Predictions of a model fitted to DFT for materials that may not exist (not first-principles results).

a TaP (001) [I41md]/CaTe (100) [Fm-3m] Schottky contact was studied in ML-r2SCAN+rVV10 with HSE06 band edges (remark: this method failed a lab check), where its Schottky barrier Φ_n equals 0.26 eV.
a ScPt (110) [Pm-3m]/InN (0001)A [P63mc] Schottky contact was studied in ML-r2SCAN+rVV10 with HSE06 band edges (remark: this method failed a lab check), where its Schottky barrier Φ_n equals -0.59 eV.
Within ML-r2SCAN+rVV10 with HSE06 band edges, a TiSi2 (001) [Fddd]/AgGaSe2 (101) [I-42d] Schottky contact (remark: this method failed a lab check) is found to have a Schottky barrier Φ_n of 0.31 eV.
Within ML-r2SCAN+rVV10 with HSE06 band edges, P63/mmc Zr(10-10) on Cmc21 Gd3GaO6(110) (remark: this method failed a lab check; 4f levels left out) is found to have a Schottky barrier Φ_n of 1.28 eV.
a Nb4AlC3 (0001) [P63/mmc]/YPO4 (110) [I41/amd] Schottky contact was studied in ML-r2SCAN+rVV10 with HSE06 band edges (remark: this method failed a lab check), where its Schottky barrier Φ_n equals 2.58 eV.
Within ML-r2SCAN+rVV10 with HSE06 band edges, a HoRh (100) [Pm-3m]/MoTe2 (0001) [P63/mmc] Schottky contact (remark: this method failed a lab check; 4f levels left out) is found to have a Schottky barrier Φ_n of 0.46 eV.
Within ML-r2SCAN+rVV10 with HSE06 band edges, an Ac (111) [Fm-3m]/BaSb2O6 (10-11) [P-31m] Schottky contact (remark: this method failed a lab check) is found to have a Schottky barrier Φ_n of 0.25 eV.
Within ML-r2SCAN+rVV10 with HSE06 band edges, an YSe (100) [Fm-3m]/Bi2Te3 (0001) [R-3m] Schottky contact (remark: this method failed a lab check) is found to have a Schottky barrier Φ_n of -0.97 eV.
a Ti5Si4 (100) [P41212]/La3TaO7 (110) [Cmcm] Schottky contact was studied in ML-r2SCAN+rVV10 with HSE06 band edges (remark: this method failed a lab check), where its Schottky barrier Φ_n equals 1.16 eV.
Within ML-r2SCAN+rVV10 with HSE06 band edges, a LaMg2 (111) [Fd-3m]/SrCO3 (001) [Pnma] Schottky contact (remark: this method failed a lab check) is found to have a Schottky barrier Φ_n of 0.87 eV.
P6/mmm VB2(10-11) on Pnma LaAsTe(001) was studied in ML-r2SCAN+rVV10 with HSE06 band edges (remark: this method failed a lab check), where its Schottky barrier Φ_n equals 0.02 eV.
a Fe3Al (111) [Fm-3m]/BAs (110) [F-43m] Schottky contact was studied in ML-r2SCAN+rVV10 with HSE06 band edges (remark: this method failed a lab check), where its Schottky barrier Φ_n equals 1.32 eV.